Approximate values: calculated results with some random noise added.

The predicted association energy (> 0 is attractive) for n-type limit, EF = Ec for the Si_C-Mg_C associate in cubic diamond (carbon), using approximate HSE06, is about -1.25 eV.
For a system consisting of the Sn_Ga-Al_Ga associate in wurtzite gallium nitride, the approximate r2SCAN lowest energy found relative to the nearest-neighbour configuration for defects 4.5 Å apart in charge state +1 is 0.05 eV.
Question: For K migration by the interstitial mechanism in HfO2 (P21/c, monoclinic, charge +1), what is the Em in the (-1 0 2) plane (upper bound) in approximate r2SCAN? Answer: 2.78 eV.
When a vertical SnSe/GaSe heterostructure of monolayers (remark: this method failed a lab check: barrier for holes) is treated with approximate r²SCAN+rVV10 with HSE06 band edges, the valence-band offset (GaSe minus SnSe) is about -1.6 eV.
For the 1L PdSe2/ZrC(100) interface (remark: the sheet didn't stay whole), the work of separation without relaxation expected from approximate r²SCAN+rVV10 is about 0.6 J m⁻².
The approximate HSE06 + spin-orbit coupling data give the segregation energy with respect to a bulk site for C substituting for Ge in plane 3 (site 3, 2 Ge and 2 Si neighbors) at the a-Ti0.62(Si,Ge)0.38/Si0.5Ge0.5 interface, sample 1 as about -0.2 eV.
For the B-doped a-Ti0.50Si0.50/Si contact (sample 28, dopant on Si site 1 in plane 3, with 4 Si neighbors), approximate r²SCAN (Ansatz, unrelaxed) gives the n-SBH change as 0.47 eV.
Checked the approximate HSE06 migration energy for two-dimensional diffusion in the (0 0 1) plane for Mn hopping between interstitial positions in rhombohedral lithium tantalate (R3c, 3+ charge state, unpaired electrons: 4) and got 2.03 eV.
Approximate r2SCAN puts the (2+/3+) level relative to the valence band maximum for Mn on Ga's site next to a vacancy of N in wurtzite GaN (P63mc) at about -0.26 eV.
Checked the approximate r2SCAN relative energy (Si site in the 2nd Si atomic layer vs. main interface site) for a substitutional P impurity (Ge or Si site) at the Si0.5Ge0.5-on-Si(110) interface (2D concentration of 1.19×10¹⁴ atoms per cm²) (remark: the alloy is an ordered stand-in) and got 0.0 eV.
The approximate r²SCAN+rVV10 data give the interfacial work of separation for rhombohedral LaAlO3(10-14) deposited on InS(100) as 0.08 J m⁻².
With exchange and correlation described by approximate r2SCAN, the mean segregation energy ΔE_seg per point defect for a Σ27(115) grain boundary in Co with P for its tight atom is -0.83 eV.
Approximate PBE0 | a vacancy of O next to a vacancy of Si in ZrSiO4 (I41/amd) (remark: v_O–v_Si(+2) can rearrange into a lower defect; the host may rearrange around v_O–v_Si(+2); v_O–v_Si can rearrange into a lower defect; v_Si(0) can rearrange into a lower defect; the host may rearrange around v_Si(0); v_Si can rearrange into a lower defect) | association energy (> 0 is attractive) for (V_O-V_Si)^{••} formed from V_O^{••} + V_Si^{×} | about 3.42 eV
